{"compound": "Ga4PbSb3", "space_group": "P3m1", "method": "ML-r2SCAN", "room-temperature resistivity [μΩ·cm]": 58}
{"compound": "NiCo", "space_group": "P4/mmm, #123", "method": "ML-PBEsol", "room-temperature resistivity [μΩ·cm]": 2.10}